{"compound": "Al2TiO5", "space_group": "Cmcm", "system": "Ta on Ti's site, in the growth that favours it most", "method": "ML-r²SCAN with HSE06 band edges", "remark": "further charges may be stable", "ΔHf (EF = E_VBM + Eg/2) [eV]": -0.85}